Surrogate-model predictions

surrogate DFT-HSE06 gives Ca on Ga's site next to interstitial vanadium (V, which isn't a vacancy) in zinc-blende GaAs in F-43m (remark: shallow levels aren't counted) an E(+1/0) - E_VBM of 0.73 eV. ML-HSE06 gives Al at a Zr site next to Ba substituting for Zr in monoclinic ZrO2 (remark: shallow levels aren't counted) a -1/-3 charge-state transition energy above the VBM of 2.25 eV. ML-predicted HSE06 predicts that the F_O-Ti_Zn pair in wurtzite ZnO (remark: shallow levels aren't counted) has a +3/+2 level relative to the VBM of 1.77 eV. surrogate HSE06 predicts that a complex of substitutional boron on the gallium sublattice and chlorine replacing a nitrogen atom in wurtzite GaN in P63mc (remark: shallow levels aren't counted) has a (+2/0) level measured from the valence band maximum of 2.94 eV. surrogate HSE06 gives Nb on the Al site paired with a Sr_Al substitution in α-Al2O3 in R-3c (remark: shallow levels aren't counted) a transition level above valence band (-2/-3) of 8.04 eV. ML-estimated HSE06 gives the Ge_Si-O_C pair in 3C-SiC in F-43m (remark: shallow levels aren't counted) a thermodynamic +1/0 level above the valence band of 2.15 eV. surrogate HSE06 gives a complex of Mg substituting for C and an extra N atom between lattice sites at nearest-neighbour separation in cubic diamond (C) (remark: shallow levels aren't counted) a 0/-1 level relative to the VBM of 2.85 eV. ML-HSE06 predicts that Nb on Ti's site next to interstitial Mn in anatase TiO2 in I41/amd (remark: shallow levels aren't counted) has a (+3/+2) level measured from the valence band maximum of 2.66 eV. estimated HSE06 predicts that P on Si's site next to Pd on Ge's site in zinc-blende SiGe (an ordered alloy) (remark: shallow levels aren't counted) has a E(+1/0) − E_VBM of 0.27 eV. ML-estimated HSE06 predicts that a Mg_Mo substitution next to interstitial H in bulk 2H-MoS2 (remark: shallow levels aren't counted) has a transition level above valence band (0/-1) of 0.16 eV. ML-HSE06 gives one Mg atom in place of a host Hf atom as a nearest neighbour of Fe at a site normally held by Hf in monoclinic HfO2 (remark: shallow levels aren't counted) a ε(-3/-4) referenced to the valence band edge of 3.9 eV. ML-predicted HSE06 predicts that an In vacancy paired with a Fe atom at an interstitial site in bixbyite In2O3 in Ia-3 (remark: shallow levels aren't counted) has a ε(+2/+1) − E_V of 0.72 eV. estimated HSE06 predicts that Al on Ga's site next to Mo on Ga's site in β-Ga2O3 (remark: shallow levels aren't counted) has a ε(+1/0) above the valence band maximum of 3.13 eV. ML-estimated HSE06 gives a single Sb atom replacing In and the K_i defect side by side in CuAu-I ordered InGaAs2 in P-4m2 (an ordered alloy) (remark: shallow levels aren't counted) a +3/+1 level relative to the VBM of 0.44 eV. ML-estimated HSE06 predicts that an extra Na atom between lattice sites directly beside interstitial Cr in cuprite (Cu2O) (remark: shallow levels aren't counted) has an energy of the +3/+2 transition above the valence band top of 0.15 eV. estimated HSE06 predicts that the N monovacancy directly beside Zr occupying one B site in BN in F-43m (remark: shallow levels aren't counted) has a ε(-1/-2) above the valence band maximum of 5.23 eV. ML-estimated HSE06 gives Si substituting for Ga paired with Fe occupying one Zn site at nearest-neighbour distance in crystalline InGaZnO4, with Ga and Zn ordered in rows (remark: shallow levels aren't counted) a location of ε(+2/+1) above the valence band edge of 1.78 eV. ML-HSE06 gives the Cd_Mg-H_i pair in rock-salt MgO (remark: shallow levels aren't counted) a transition level above valence band (+1/-1) of 4.78 eV. ML-predicted HSE06 gives Si on the Cd sublattice and one C atom in place of a host Cd atom side by side in cubic CdTe (remark: shallow levels aren't counted) a E(+2/0) − E_VBM of 1.25 eV. ML-HSE06 gives a complex of substitutional As on the O sublattice and Ti on the Y site in bixbyite Y2O3 (remark: shallow levels aren't counted) a E(+4/+3) − E_VBM of 1.7 eV. ML-predicted HSE06 predicts that Cu in place of one Ge atom next to a F interstitial in α-quartz GeO2 in P3121 (remark: shallow levels aren't counted) has a thermodynamic charge transition level (-2/-3) from the valence band of 4.2 eV. ML-predicted HSE06 gives Br on O's site next to a vacancy of O in wurtzite BeO (remark: shallow levels aren't counted) a ε(+1/-1) referenced to the valence band edge of 7.2 eV. surrogate HSE06 gives B on Si's site next to O on Si's site in diamond cubic Si in Fd-3m (remark: shallow levels aren't counted) a ε(0/-1) referenced to the valence band edge of 1.06 eV. ML-estimated HSE06 predicts that the Cl_i-O_i complex in zinc-blende GaP (remark: shallow levels aren't counted) has a location of ε(+1/-1) above the valence band edge of 1.16 eV. surrogate HSE06 predicts that Ti at a site normally held by Ca directly beside one Be atom in place of a host Ca atom in fluorite CaF2 (remark: shallow levels aren't counted) has a transition level above valence band (0/-1) of 8.5 eV. ML-predicted HSE06 predicts that the nearest-neighbour pair of a single Li atom replacing Zr and one Li atom in an interstitial position in ZrSiO4 in I41/amd (remark: shallow levels aren't counted) has a location of ε(0/-2) above the valence band edge of 1.26 eV. surrogate HSE06 gives Si occupying one Zr site with B substituting for Hf as its nearest neighbour in HfZrO4 in Pc (an ordered alloy) (remark: shallow levels aren't counted) a thermodynamic charge transition level (0/-1) from the valence band of 1.23 eV. ML-estimated HSE06 gives Te on the Ge site paired with a Li atom at an interstitial site in germanium (remark: shallow levels aren't counted) a +3/+1 charge-state transition energy above the VBM of 0.44 eV. surrogate HSE06 predicts that a Te atom occupying a N site next to an Y_Al substitution in wurtzite AlN in P63mc (remark: shallow levels aren't counted) has a transition level above valence band (+1/0) of 5.05 eV. surrogate HSE06 predicts that Ga on La's site next to W on La's site in hexagonal La2O3 (remark: shallow levels aren't counted) has an energy of the -2/-3 transition above the valence band top of 4.62 eV. estimated HSE06 gives a nearest-neighbor pair of an extra, interstitial nitrogen atom and substitutional fluorine on the oxygen sublattice in cassiterite (SnO2) (remark: shallow levels aren't counted) a location of ε(+3/+2) above the valence band edge of 0.89 eV. estimated HSE06 predicts that the 1NN complex of substitutional Br on the Sb site with a single Y atom replacing Ga in zinc-blende GaSb (remark: shallow levels aren't counted) has a +1/0 ionization level above the VBM of 0.39 eV.